{"formula": "TiN(001) in contact with SnO2(100)", "xc": "ML-r2SCAN+rVV10 with HSE06 band edges", "n-type Schottky barrier height [eV]": -0.66}
{"formula": "Ru(0001) in contact with NaTaO3(010)", "xc": "ML-r2SCAN+rVV10 with HSE06 band edges", "n-type Schottky barrier height [eV]": 0.47}
{"formula": "Cu(001) in contact with GaPO4(01−12)", "xc": "ML-r2SCAN+rVV10 with HSE06 band edges", "n-type Schottky barrier height [eV]": 2.43}
{"formula": "Ba(110) on LaAlO3(10−10) (rhombohedral perovskite structure)", "xc": "ML-r2SCAN+rVV10 with HSE06 band edges", "n-type Schottky barrier height [eV]": 0.73}
{"formula": "CuZn(110) in contact with Nb2O5(111)", "xc": "ML-r2SCAN+rVV10 with HSE06 band edges", "n-type Schottky barrier height [eV]": 0.49}
{"formula": "Rh(001) in contact with LiNbO3(11−20)", "xc": "ML-r2SCAN+rVV10 with HSE06 band edges", "n-type Schottky barrier height [eV]": 1.40}
{"formula": "CoAl(110) in contact with diamond-structured C(001)", "xc": "ML-r2SCAN+rVV10 with HSE06 band edges", "n-type Schottky barrier height [eV]": 4.39}
{"formula": "Pt3Sn(111) on AlPO4(10−12) (berlinite structure)", "xc": "ML-r2SCAN+rVV10 with HSE06 band edges", "n-type Schottky barrier height [eV]": 3.52}
{"formula": "Tl(0001) on Li3PO4(010) (lithiophosphate structure)", "xc": "ML-r2SCAN+rVV10 with HSE06 band edges", "n-type Schottky barrier height [eV]": 4.08}
{"formula": "Cd(0001) in contact with rutile-structured GeO2(100)", "xc": "ML-r2SCAN+rVV10 with HSE06 band edges", "n-type Schottky barrier height [eV]": -0.32}
{"formula": "La(001) on MgTiO3(0001) (ilmenite structure)", "xc": "ML-r2SCAN+rVV10 with HSE06 band edges", "n-type Schottky barrier height [eV]": 0.50}
{"formula": "TiN(001) in contact with YVO4(100)", "xc": "ML-r2SCAN+rVV10 with HSE06 band edges", "n-type Schottky barrier height [eV]": 0.15}
{"formula": "Al(111) in contact with MgGa2O4(001)", "xc": "ML-r2SCAN+rVV10 with HSE06 band edges", "n-type Schottky barrier height [eV]": 0.73}
{"formula": "Ni(001) in contact with Sc2Si2O7(111)", "xc": "ML-r2SCAN+rVV10 with HSE06 band edges", "n-type Schottky barrier height [eV]": 2.20}
{"formula": "Al(001) in contact with Pb-terminated PbTiO3(100)", "xc": "ML-r2SCAN+rVV10 with HSE06 band edges", "n-type Schottky barrier height [eV]": 0.89}
{"formula": "Cr(110) in contact with Ti-terminated PbTiO3(100)", "xc": "ML-r2SCAN+rVV10 with HSE06 band edges", "n-type Schottky barrier height [eV]": 0.23}
{"formula": "Pb(111) in contact with MgCO3(10−14)", "xc": "ML-r2SCAN+rVV10 with HSE06 band edges", "n-type Schottky barrier height [eV]": 2.42}
{"formula": "CuPd(110) in contact with PbF2(110)", "xc": "ML-r2SCAN+rVV10 with HSE06 band edges", "n-type Schottky barrier height [eV]": 2.74}
{"formula": "Sr(001) on BaF2(111) (fluorite structure)", "xc": "ML-r2SCAN+rVV10 with HSE06 band edges", "n-type Schottky barrier height [eV]": 1.21}
{"formula": "Co(0001) in contact with KCl(001)", "xc": "ML-r2SCAN+rVV10 with HSE06 band edges", "n-type Schottky barrier height [eV]": 2.78}
{"formula": "Cr(110) in contact with SnO2(101)", "xc": "ML-r2SCAN+rVV10 with HSE06 band edges", "n-type Schottky barrier height [eV]": -0.37}
{"formula": "Ni(111) in contact with diamond-structured C(110)", "xc": "ML-r2SCAN+rVV10 with HSE06 band edges", "n-type Schottky barrier height [eV]": 4.15}
{"formula": "Pb(001) in contact with ZnAl2O4(001)", "xc": "ML-r2SCAN+rVV10 with HSE06 band edges", "n-type Schottky barrier height [eV]": 2.37}
{"formula": "Cr(110) in contact with LiGaO2(010)", "xc": "ML-r2SCAN+rVV10 with HSE06 band edges", "n-type Schottky barrier height [eV]": 0.96}